PbSn3Se4 [Pm] by ML-r2SCAN+rVV10 → mean lattice thermal conductivity with one isotope of each element at 300 K by the Boltzmann equation in r2SCAN 1.26 W/(m K)
GaRuO3 (10-1) [P2_1/m] by ML-PBEsol → ionization potential 4.89 eV
ZrTi4Mn3O12 [Pca2_1] by ML-r2SCAN → mean electron effective mass 5.6 electron masses
CuV2O6 (1-10) [P-1] by ML-r2SCAN → ionization potential 7.73 eV
Y11Ni4Ge6 [C2/m], Ge–Ni antisite pair, charge: 0 by ML-r2SCAN → energy to exchange two nearby atoms 1.28 eV
Pr8BaGa [C2/m] by ML-r2SCAN → shear modulus 14.5 GPa
Tb3Rh3Ga8 [Pmn2_1] by ML-r2SCAN → shear modulus 48.5 GPa
Fm-3m TmN(100) on I4/mcm TlInSe2(100) by ML-r2SCAN+rVV10 with HSE06 band edges (remark: 4f levels left out) → valence offset (film less substrate) 1.02 eV